A fitted model's guesses.

ML-r2SCAN meta-GGA run on AuNbF6 (space group R-3) finished: effective hole mass = 4.9 mₑ
ML-r2SCAN meta-GGA run on cubic KFr2AlF6 (space group Fm-3m, no. 225) finished: effective hole mass = 13.6 mₑ
ML-r2SCAN+rVV10 run on monoclinic Ba3Si2P4 (space group C2/c, no. 15) finished: effective hole mass = 1.21 mₑ
ML-r2SCAN+rVV10 run on orthorhombic ordered SnTe0.5S0.5 (space group Pmc21, no. 26) finished: effective hole mass = 0.309 mₑ
ML-r2SCAN+U run on rhombohedral CaCuSb7O11 (space group R3, no. 146) finished: effective hole mass = 10.8 mₑ
ML-r2SCAN+rVV10 run on monoclinic Cs3Ba2SrBi3 (space group Cc, no. 9) finished: effective hole mass = 1.84 mₑ
ML-r2SCAN+rVV10 run on CaMg2Cl6 (space group P-1) finished: effective hole mass = 3.12 mₑ
ML-r2SCAN+rVV10 run on orthorhombic BiSbTe2Se (space group Pmm2, no. 25) finished: effective hole mass = 0.210 mₑ
ML-r2SCAN+rVV10 run on triclinic C9H13Cl2CoNS2 (space group P-1, no. 2) finished: effective hole mass = 21.6 mₑ
ML-r2SCAN meta-GGA run on monoclinic Rb3TlIn2O6 (space group C2/m, no. 12) finished: effective hole mass = 3.6 mₑ
ML-r2SCAN meta-GGA run on YGa3S6 (space group R-3) finished: effective hole mass = 1.31 mₑ
ML-r2SCAN+U run on triclinic MgV3(ClO4)6 (space group P1, no. 1) finished: effective hole mass = 19.3 mₑ
ML-r2SCAN meta-GGA run on monoclinic Li3Ca2PaS6 (space group C2/m, no. 12) finished: effective hole mass = 1.75 mₑ
ML-r2SCAN meta-GGA run on post-perovskite CaPtO3 finished: effective hole mass = 2.52 mₑ
ML-r2SCAN meta-GGA run on monoclinic Y9Sb5SeO29 (space group P21/m, no. 11) finished: effective hole mass = 5.2 mₑ
ML-r2SCAN meta-GGA run on NaScS2 (space group R-3m) finished: effective hole mass = 0.77 mₑ
ML-r2SCAN+U+rVV10 run on monoclinic FrMnCrNi2Cl11 (space group P21/m, no. 11) finished: effective hole mass = 6.1 mₑ
ML-r2SCAN+U run on Sr4LaMn5O13 (space group Pm) finished: effective hole mass = 1.66 mₑ
ML-r2SCAN meta-GGA run on tetragonal Mg16TeSe8S7 (space group I-42m, no. 121) finished: effective hole mass = 1.84 mₑ
ML-r2SCAN+rVV10 run on monoclinic TaOBr2F (space group C2/m, no. 12) finished: effective hole mass = 1.99 mₑ
ML-r2SCAN+U+rVV10 run on orthorhombic MgNiCl4 (space group Imma, no. 74) finished: effective hole mass = 2.38 mₑ
ML-r2SCAN+rVV10 run on tetragonal C14H10MgN12S2 (space group P4/mmm, no. 123) finished: effective hole mass = 7.3 mₑ
ML-r2SCAN+U run on triclinic Dy2NiPdO6 (space group P-1, no. 2) finished: effective hole mass = 2.45 mₑ
ML-r2SCAN meta-GGA run on AgAsO4 (space group C2/c) finished: effective hole mass = 3.6 mₑ